Values estimated by a neural network for real and hypothetical materials (not first-principles results)

compound, space group, theory, CIE 1976 lightness
Ti₂Ta₂Y intermetallic, "I4/mmm, #139", ML-r2SCAN meta-GGA, 77